Rough figures, taken from calculations and perturbed at random.

For sample 4 of the contact of amorphous Ti0.50(Si,Ge)0.50 on Si0.5Ge0.5 with Ge replaced by P at plane 3, site 4 (3 Ge and 1 Si neighbours), we find the approximate HSE06 (VASP, unrelaxed) energy of segregation from the bulk to be -0.51 eV.
Within the approximate r²SCAN (VASP, relaxed) approximation, the energy of segregation from the bulk for the P-on-Si defect in atomic layer 5 (site 3, next to 4 Si atoms) of the Si/amorphous Ti0.50Si0.50 junction, wide sample 3 takes the value -0.2 eV.
At the approximate r²SCAN (VASP, relaxed) level, the energy of segregation from the bulk for Ga for Ge in plane 5 (site 8, with 1 Ge and 3 Si as neighbours) at a contact of amorphous Ti0.50(Si,Ge)0.50 on Si0.5Ge0.5, wide sample 3 is about -0.39 eV.
Result for As substituting for Ge in plane 2 (site 2, 4 Ge neighbors) at the a-Ti0.50Ge0.50/Ge interface, sample 1, approximate r²SCAN (VASP, unrelaxed, k points: 4) level, energy of segregation from the bulk: -0.50 eV.
For As substituting for Si in plane 4 (site 4, 4 Si neighbors) at the a-Ti0.50Si0.50/Si interface, sample 26, the approximate HSE06 (VASP, unrelaxed, k points: 2) energy of segregation from the bulk is -0.34 eV.
Applied to In for Ge in the film (site 15, with 5 Ti, 2 Ge and 2 Si as neighbours) at a contact of amorphous Ti0.50(Si,Ge)0.50 on Si0.5Ge0.5, wide sample 4, approximate r²SCAN (Ansatz, on VASP's structure) gives the energy of segregation from the bulk as -0.27 eV.
What does approximate r²SCAN (VASP, relaxed) give for the energy of segregation from the bulk of Sb substituting for Si in plane 2 (site 1, 4 Si neighbors) at the a-Y0.33Si0.67/Si interface, sample 2? -0.51 eV.
Using approximate HSE06 + SOC, we find that the energy of segregation from the bulk for Ga substituting for Si in atomic plane 2 of the interface between amorphous Ti0.33(Si,Ge)0.67 and Si0.5Ge0.5 (site 1, coordinated by 1 Ge and 3 Si, sample 4) is about -1.0 eV.
Within the approximate r²SCAN (VASP, unrelaxed) approximation, the energy of segregation from the bulk for As_Ge in the amorphous layer of the a-Ti0.50(Si,Ge)0.50/Si0.5Ge0.5 contact (sample 11, site 3, neighbors: 1 Ti + 3 Ge) takes the value about -1.15 eV.
Question: For S for Si in plane 5 (site 3, with 1 Ge and 3 Si as neighbours) at a contact of amorphous Ti0.50(Si,Ge)0.50 on Si0.5Ge0.5, wide sample 3, what is the energy of segregation from the bulk in approximate HSE06 + SOC? Answer: about -1.0 eV.
For the energy of segregation from the bulk of Ga substituting for Si in atomic plane 4 of the interface between amorphous Ti0.33(Si,Ge)0.67 and Si0.5Ge0.5 (site 1, coordinated by 1 Ge and 3 Si, sample 2), approximate HSE06 + SOC yields about 0.16 eV.
At the approximate r²SCAN (Ansatz, on VASP's structure) level, the energy of segregation from the bulk for B substituting for Si in plane 5 (site 1, 4 Si neighbors) at the a-Ti0.50Si0.50/Si interface, sample 23 is -0.3 eV.
